Surrogate-model predictions

[surrogate r2SCAN+rVV10] hexagonal Ta5N6(0001) deposited on rhombohedral SnSb2Te4(0001) (remark: this method failed a lab check: work of separation): work of separation = 1.87 J/m²
[surrogate r2SCAN+rVV10] interface between Ba(110) and La2O3(0001) (remark: this method failed a lab check: a work of adhesion's change between two substrates): work of separation = 0.77 J/m²
[surrogate r2SCAN+rVV10] P42/mnm CrO2(110) on P63/mmc Co(10-10): work of separation = 1.8 J/m²
[surrogate r2SCAN+rVV10] L10 NbIr(110) deposited on cubic SrTiO3(100) (remark: this method failed a lab check: work of separation): work of separation = 2.98 J/m²
[surrogate r2SCAN+rVV10] tetragonal YSi2(001) deposited on monoclinic Bi2In4S9(100) (remark: this method failed a lab check: work of separation): work of separation = 0.63 J/m²
[surrogate r2SCAN+rVV10] I41md NbP(101) on R-3m Sr2NI(0001) (remark: this method failed a lab check: work of separation): work of separation = 0.22 J/m²
[surrogate r2SCAN+rVV10] I4/mmm TiGa3(112) on F-43m SiGe(110) (remark: this method failed a lab check: work of separation): work of separation = 2.21 J/m²
[surrogate r2SCAN+rVV10] NaTl-type LiGa(100) deposited on tetragonal YB4(001): work of separation = 2.64 J/m²
[surrogate r2SCAN+rVV10] C15 MgCu2(110) deposited on tetragonal Ca2ZnN2(001) (remark: this method failed a lab check: work of separation): work of separation = 1.99 J/m²
[surrogate r2SCAN+rVV10] F-43m ZrCoBi(100) on F-43m InP(110): work of separation = 1.53 J/m²
[surrogate r2SCAN+rVV10] perovskite SrBiO3(010) deposited on cubic SrZrO3(110): work of separation = 2.5 J/m²
[surrogate r2SCAN+rVV10] cubic SrS(100) deposited on rhombohedral Ca2PI(10-14): work of separation = 1.03 J/m²